Estimates for ideal, clean interfaces

tetragonal RbAgO (110) grown on chalcopyrite CaGeN₂ (110) was studied in estimated r2SCAN+rVV10, where its ideal work of separation (W_sep) equals 0.71 J m-2.
Within estimated r2SCAN+rVV10, fcc aluminum (111) grown on hexagonal scandium diboride (11-20) is found to have an ideal work of separation (W_sep) of 3.05 J m-2.
Within estimated r2SCAN+rVV10, orthorhombic cobalt monoboride (110) grown on rhombohedral sodium yttrium sulfide (10-14) (remark: this method failed a lab check: work of separation) is found to have an ideal work of separation (W_sep) of 1.4 J m-2.
cubic MgPd (100) grown on half-Heusler TmNiSb (100) was studied in estimated r2SCAN+rVV10 (remark: this method failed a lab check: work of separation), where its ideal work of separation (W_sep) equals 2.62 J m-2.
Within estimated r2SCAN+rVV10, silicon carbide (111)A (F-43m) grown on rhombohedral chromium(III) chloride (0001) is found to have an ideal work of separation (W_sep) of 0.45 J m-2.
Within estimated r2SCAN+rVV10, P63mc Ru7B3(11-20) on Fm-3m Mg2Sn(110) (remark: this method failed a lab check: work of separation) is found to have an ideal work of separation (W_sep) of 3.18 J m-2.
monoclinic neodymium diselenide (100) grown on cubic gallium arsenide (110) was studied in estimated r2SCAN+rVV10, where its ideal work of separation (W_sep) equals 0.52 J m-2.
cubic silver oxide (110) grown on cubic cadmium telluride (110) was studied in estimated r2SCAN+rVV10, where its ideal work of separation (W_sep) equals 1.24 J m-2.
Within estimated r2SCAN+rVV10, hexagonal Ta₂GaC (0001) grown on Mn5Si3-type Y₅Si₃ (10-10) is found to have an ideal work of separation (W_sep) of 3.78 J m-2.
Within estimated r2SCAN+rVV10, orthorhombic YGe₃ (001) grown on tetragonal hafnium oxide (100) (remark: this method failed a lab check: work of separation) is found to have an ideal work of separation (W_sep) of 1.06 J m-2.
Pu2C3-type yttrium sesquicarbide (110) grown on tetragonal titanium aluminide (001) was studied in estimated r2SCAN+rVV10, where its ideal work of separation (W_sep) equals 2.63 J m-2.
Within estimated r2SCAN+rVV10, Pa-3 CuS2(110) on Pnma Sb2Se3(100) (remark: this method failed a lab check: work of separation) is found to have an ideal work of separation (W_sep) of 0.41 J m-2.